Rough figures, taken from calculations and perturbed at random

Formula	Space group	Case	Functional	Remark	Result
ordered ferroelectric HZO	Pc, monoclinic	Pt_i migration, neutral charge state	approximate DFT-r2SCAN	-	migration energy barrier along the [1 0 0] direction 1.04 eV
orthorhombic nickel monosilicide	Pnma, orthorhombic	diffusion of Ni-site Ti via Ni vacancies	approximate DFT-r2SCAN	The lowest form has the vacancy as far from the guest as the definition allows, so they may repel, and be kept together only by the definition	migration energy barrier along the [0 1 0] direction 2.16 eV
rock-salt magnesium oxide	Fm-3m, cubic	Pt_i migration, neutral charge state	approximate DFT-HSE06	-	migration barrier in all three dimensions 1.39 eV
fluorite-type cobalt disilicide	Fm-3m, cubic	diffusion of Co-site Pt via Co vacancies	approximate DFT-r2SCAN	-	migration barrier in all three dimensions 3.44 eV